Estimates, from a fitted model

Columns: ML-estimated melting temperature [K]; ML-estimated bulk modulus [GPa]; ML-estimated volume per atom [Å^3]
NbMn2P12, 1374 131 14.94
PdBr4, 423 14.6 28.5
Mn3Eu5, 915 22.8 31.3
Cd3Hf, 1293 84 20.8
BiP, 775 43.8 25.9
CdCsI3, 709 13.7 42.2
Sr5GeBr6, 1246 26.2 34.7
Ga3CaF11, 1046 54 12.77
YSiRh, 2021 127 17.84
KBr2I, 495 10.0 37.2
Ru2Nb, 2174 275 14.98
cubic perovskite SrRbF3, 1372 42.7 20.1
PtI2, 798 21.7 32.3
Ga2SnO4, 1325 60 14.28
AlS, 1374 31.9 20.9
NdNa3Br6, 833 17.0 31.0
BiAg2Cl5, 629 26.0 25.4
Co2O3, 1777 236 8.95
Nd0.0335Ir0.6365Se2, 1376 89 20.2
LaNa3Br6, 822 17.6 31.1
AlSi, 956 83 18.38
PtCaK2Cl8, 714 16.0 27.0
ScV2, 1597 105 17.24
Er4Ni0.94Co0.06Cd, 1151 62 25.0
Zr0.99Ru0.01FO0.43, 1756 110 14.00
YHf, 1889 62 27.2
LiSrBr3, 812 25.6 27.8
Ti3Ce, 1454 74 20.7
Pt5Cu, 1619 257 14.59
BaN, 1139 32.2 25.2
ReO3F, 499 20.2 14.12
SrAs5 (No. 191), 931 29.0 25.6